# Neural-network predictions for possibly hypothetical materials

| Compound | Functional | Remark | Result |
|---|---|---|---|
| amorphous Sc49La35As16 oxide | ML-DFT (r2SCAN) | a learned potential made the glass | estimated gap with tail states 3.9 eV |
| amorphous gallium-arsenic-sulfur (48 at.% Ga, 10 at.% As and 42 at.% S) | ML-r²SCAN+D3 | a learned potential made the glass | estimated gap without tail states 2.1 eV |
| amorphous S59Ti32Al9 oxynitride with 21% N | ML-hybrid DFT (HSE06) | a learned potential made the glass | estimated gap with tail states 3.1 eV |
| amorphous As37Ge23Sb26Te14 | ML-hybrid DFT (HSE06) | a learned potential made the glass | estimated gap without tail states 1.3 eV |
| amorphous Sb22Si15Ge8Se47Te8 | ML-r²SCAN+D3 | a learned potential made the glass | estimated gap without tail states 1.6 eV |
| a-Ge$_{27.9}$Al$_{6.5}$O$_{65.6}$ | ML-hybrid DFT (HSE06) | a learned potential made the glass | estimated gap with tail states 4.7 eV |
| amorphous Ge52As19Te26Se3 | ML-hybrid DFT (HSE06) | a learned potential made the glass | estimated gap without tail states 1.3 eV |
| a-Si$_{27.4}$Mg$_{7.7}$Sc$_{3.5}$O$_{48.5}$N$_{12.9}$ | ML-hybrid DFT (HSE06) | a learned potential made the glass | estimated gap with tail states 4.5 eV |